Rough figures, taken from calculations and perturbed at random.

For the partitioning energy (bulk Ge minus bulk Si) of Li in an interfacial interstitial site of the Ge-on-Si(110) heterostructure (1.59×10¹⁴ per cm²), approximate DFT (r2SCAN) yields 0.1 eV.
Density functional theory with approximate hybrid DFT (HSE06) puts the transfer energy from bulk Ge to bulk Si0.5Ge0.5 for Tl_Ge or Tl_Si at the Si0.5Ge0.5/Ge(001) heterointerface (1.55×10¹⁴ per cm²) (remark: the alloy is an ordered stand-in) at 0.3 eV.
The partition energy in In0.5Al0.5As relative to In0.5Ga0.5As that approximate DFT (r2SCAN) assigns to N replacing As at the interface between In0.5Al0.5As and the In0.5Ga0.5As(001) substrate (1.44×10¹⁴ per cm²) is about -0.70 eV.
In the approximate hybrid DFT (HSE06) description of Li in an interfacial interstitial site of the Si0.5Ge0.5/Si(001) heterostructure (1.69×10¹⁴ per cm²) (remark: the alloy is an ordered stand-in), the transfer energy from bulk Si to bulk Si0.5Ge0.5 is 0.00 eV.
The approximate hybrid DFT (HSE06) partitioning energy (bulk Ge minus bulk Si) for substitutional Sb on Ge or Si sites at the Ge/Si(110) interface (1.59×10¹⁴ per cm²) is about 0.02 eV.
